Output of a DFT surrogate (not calculations)

With ML-r2SCAN meta-GGA, we obtain for a neutral C monovacancy (VC) in tetragonal YNb3C3 in P4_2/mnm (C-rich chemical potentials) a formation energy of 1.66 eV.
With ML-r2SCAN+rVV10, we obtain for orthorhombic Ba3AlO3NHF in Pnma a mean electron effective mass of 1.57 electron masses.
With ML-r2SCAN meta-GGA, we obtain for orthorhombic AgPr4IrO8 in Cmmm (remark: 4f levels left out) an estimated band gap of 0.53 eV.
With ML-r2SCAN meta-GGA, we obtain for a Zn3Sc/a-Al2O3 stack (remark: a learned potential made the glass) a unrelaxed work of separation of 1.97 J/m².
With ML-r2SCAN with HSE06 band edges, we obtain for 3C-SiC(100) covered by ZrRu (remark: this method failed a lab check) an electron barrier of 0.43 eV.
With ML-r2SCAN meta-GGA, we obtain for trigonal Ru2Rh3Si5 in P-3m1 a plasma frequency of 5.00 eV.
With ML-r2SCAN meta-GGA, we obtain for orthorhombic ferric titanate (Fe2TiO5) in Pnma a static dielectric constant of 24.9.
Calculations on orthorhombic HfZr2SbC in Cmcm with ML-r2SCAN, from the Fermi surface yield a mean plasma frequency of 3.25 eV.
Calculations on C12H15N3S in P-1 with ML-r2SCAN+rVV10 yield an estimated band gap of 2.98 eV.
With ML-r2SCAN with HSE06 band edges, we obtain for GaSb(110) covered by Nb3Au (remark: this method failed a lab check) an electron barrier of 0.32 eV.
Calculations on orthorhombic MgCo6Ge6 in Immm with ML-r2SCAN meta-GGA yield a formation energy of -0.10 eV per atom.
Calculations on Ta with F in solid solution (400 K) with ML-r2SCAN meta-GGA yield a free energy of segregation to grain boundaries of -1.49 eV.